Estimated by a model fitted to DFT

Calculations on a defect pair of yttrium at the magnesium position and tin at the magnesium position in magnesia with ML-HSE (remark: shallow levels aren't counted) yield a charge-state transition level (-1/0) referenced to the VBM of 6.21 eV. Calculations on a defect pair of an oxygen monovacancy and strontium at the silicon position in α-quartz silicon dioxide with surrogate HSE (remark: shallow levels aren't counted) yield a charge-state transition level (-1/0) referenced to the VBM of 4.75 eV. Calculations on a defect pair of zirconium on the hafnium site and yttrium at the zirconium position in HZO (Pc) (an ordered alloy) with surrogate HSE (remark: shallow levels aren't counted) yield a charge-state transition level (0/+1) referenced to the VBM of 0.53 eV. Calculations on a defect pair of an interstitial copper atom and barium at the indium position in indium(III) phosphide with surrogate HSE yield an association energy (neutral defects, > 0 is attractive) of 1.58 eV. Calculations on a defect pair of an interstitial copper atom and phosphorus at the silicon position in zincblende SiGe (F-43m) (an ordered alloy) with ML-HSE yield an association energy (EF at the CBM, > 0 is attractive) of 0.61 eV. With estimated HSE, we obtain for a defect pair of an interstitial hydrogen atom and an interstitial carbon atom in aluminum arsenide (remark: shallow levels aren't counted) a charge-state transition level (0/+1) referenced to the VBM of 0.98 eV. With ML-predicted HSE, we obtain for a defect pair of oxygen on the indium site and magnesium at the indium position in bixbyite indium sesquioxide (Ia-3) an association energy (Mg(In)[-1] + O(In)[0] → (Mg(In)-O(In))[-1], > 0 is attractive) of 0.47 eV. Calculations on a defect pair of sulfur at the oxygen position and calcium at the tin position in rutile stannic oxide with ML-estimated HSE yield an association energy (Ca(Sn)[0] + S(O)[+4] → (Ca(Sn)-S(O))[+4], > 0 is attractive) of 4.8 eV. Calculations on a defect pair of gallium at a substitutional site and beryllium at a substitutional site in carbon (Fd-3m) with ML-estimated HSE yield an association energy (Be(C)[-1] + Ga(C)[-1] → (Be(C)-Ga(C))[-2], > 0 is attractive) of 0.01 eV. With estimated HSE, we obtain for phosphorus hopping between interstitial positions in corundum aluminium oxide (R-3c) (+1 charge state) a migration barrier of 2.03 eV. With ML-HSE, we obtain for a defect pair of yttrium at the gallium position and nitrogen at the oxygen position in beta-gallia (remark: shallow levels aren't counted) a charge-state transition level (+2/+4) referenced to the VBM of 0.78 eV. With ML-predicted HSE, we obtain for a defect pair of tin at the boron position and sodium at the boron position in hexagonal boron nitride an association energy (Na(B)[-2] + Sn(B)[0] → (Na(B)-Sn(B))[-2], > 0 is attractive) of 1 eV. With ML-HSE, we obtain for a defect pair of tantalum at the scandium position and iodine at the oxygen position in cubic scandium(III) oxide (remark: shallow levels aren't counted) a charge-state transition level (-3/-2) referenced to the VBM of 5.67 eV. With surrogate r²SCAN, we obtain for cobalt hopping between interstitial positions in 3C-silicon carbide (F-43m) (+1 charge state) a migration barrier of 2.74 eV. With ML-HSE, we obtain for a defect pair of scandium at the zirconium position and phosphorus at the oxygen position in zircon-type ZrSiO₄ an association energy (P(O)[0] + Sc(Zr)[-1] → (P(O)-Sc(Zr))[-1], > 0 is attractive) of 0.18 eV. With surrogate HSE, we obtain for Ni on Mo's site next to interstitial O in 2H-MoS2 (P63/mmc) an association energy (Ni(Mo)[-1] + Oᵢ[0] → (Ni(Mo)-Oᵢ)[-1], > 0 is attractive) of 0.23 eV. With surrogate HSE, we obtain for a defect pair of hafnium at the silicon position and arsenic at the silicon position in β-silicon nitride (remark: shallow levels aren't counted) a charge-state transition level (-2/-1) referenced to the VBM of 4.88 eV. Calculations on diffusion of the P(Se)-V(Se) complex in zinc(II) selenide (+3 charge state) with estimated HSE yield a migration barrier of 1.54 eV. Calculations on a defect pair of zirconium at the tungsten position and nitrogen at the sulfur position in tungstenite (tungsten disulphide) (P6₃/mmc) with surrogate HSE yield an association energy (N(S)[-1] + Zr(W)[-1] → (N(S)-Zr(W))[-2], > 0 is attractive) of -0.1 eV. Calculations on a defect pair of scandium at the calcium position and silver at the calcium position in fluorite calcium fluoride with ML-HSE yield an association energy (Ag(Ca)[-1] + Sc(Ca)[-1] → (Ag(Ca)-Sc(Ca))[-2], > 0 is attractive) of 0.11 eV. Calculations on a defect pair of sulfur at the oxygen position and iodine at the oxygen position in monoclinic hafnium dioxide (P2₁/c) with ML-predicted HSE yield an association energy (I(O)[+1] + S(O)[+2] → (I(O)-S(O))[+3], > 0 is attractive) of 0.72 eV. Calculations on a defect pair of iron at the zirconium position and aluminum at the zirconium position in monoclinic zirconium oxide with ML-estimated HSE yield an association energy (Al(Zr)[-1] + Fe(Zr)[0] → (Al(Zr)-Fe(Zr))[-1], > 0 is attractive) of 0.33 eV. Calculations on a defect pair of oxygen on the cerium site and carbon at the oxygen position in ceria (cerium(IV) oxide) (Fm-3m) with ML-estimated HSE (remark: shallow levels aren't counted) yield a charge-state transition level (+4/+6) referenced to the VBM of 1.29 eV. With estimated r²SCAN, we obtain for yttrium hopping between interstitial positions in zincblende boron arsenide (F-43m) (+3 charge state) a migration barrier of 2.37 eV. With ML-estimated r²SCAN, we obtain for manganese hopping between interstitial positions in zinc(II) oxide (+3 charge state) a migration barrier of 0.96 eV. Calculations on a defect pair of an interstitial iron atom and an interstitial chromium atom in aluminum nitride with estimated HSE yield an association energy (Crᵢ[+1] + Feᵢ[0] → (Crᵢ-Feᵢ)[+1], > 0 is attractive) of 0.67 eV. With estimated HSE, we obtain for Ti on Ge's site next to interstitial Cu in alpha-quartz GeO2 (P3121) an association energy (Ti(Ge)[0] + Cuᵢ[-1] → (Ti(Ge)-Cuᵢ)[-1], > 0 is attractive) of 0.53 eV. With ML-predicted HSE, we obtain for the palladium–vacancy pair in germanium an association energy (neutral defects, > 0 is attractive) of 1.5 eV. Calculations on a defect pair of an interstitial carbon atom and gallium on the nitrogen site in gallium(III) nitride with ML-estimated HSE yield an association energy (neutral defects, > 0 is attractive) of 2.21 eV. With ML-HSE, we obtain for a defect pair of an interstitial lithium atom and carbon at the gallium position in gallium antimonide (remark: shallow levels aren't counted) a charge-state transition level (0/+2) referenced to the VBM of 0.26 eV. With surrogate HSE, we obtain for a defect pair of an interstitial vanadium atom and lithium at the cadmium position in cadmium telluride an association energy (Li(Cd)[-1] + vanadiumᵢ[+1] → (Li(Cd)-vanadiumᵢ)[0], > 0 is attractive) of 0.53 eV. Calculations on a defect pair of silicon at the oxygen position and nitrogen at the oxygen position in alpha-stannous oxide (P4/nmm) with ML-HSE yield an association energy (N(O)[-1] + Si(O)[+4] + h⁺ → (N(O)-Si(O))[+4], > 0 is attractive) of 2.02 eV.